Approximate values from a learned model for real and hypothetical materials:

Compound	Space group	System	Functional	Energy to exchange two nearby atoms [eV]
Cu₄ScY₅	#123	single Y ↔ Cu site swap, charge: 0	ML-DFT-r2SCAN	2.04
LaFeB	P4/nmm	B and La on each other's sites, charge: 0	ML-DFT-r2SCAN	5.75
Ir₂Fe	#164	single Ir ↔ Fe site swap, charge: 0	ML-DFT-r2SCAN	0.10
Ca₁₁Ba	#191	single Ca ↔ Ba site swap, charge: 0	ML-DFT-r2SCAN	-0.06
Al₈Cu₄Pr	#139	single Al ↔ Cu site swap, charge: 0	ML-DFT-r2SCAN	0.41
BeSnP2	I-42d	Be and Sn on each other's sites, charge: 0	ML-r2SCAN+rVV10	1.10
AlZnSN	#26	single Al ↔ Zn site swap, charge: 0	ML-DFT-r2SCAN	0.77
Ti₃Gd₄Sm₃O₁₅	#62	single Ti ↔ Sm site swap, charge: 0	ML-r2SCAN+U	2.04
Hf5In2	C2/m	Hf and In on each other's sites, charge: 0	ML-DFT-r2SCAN	0.88
Co₂HfP	#14	single P ↔ Co site swap, charge: 0	ML-DFT-r2SCAN	3.21
Sr2PdRh3	Pmm2	Pd and Rh on each other's sites, charge: 0	ML-DFT-r2SCAN	-0.11
Ta3Co3Sb4	I-43d	Co and Ta on each other's sites, charge: 0	ML-r2SCAN+rVV10	2.96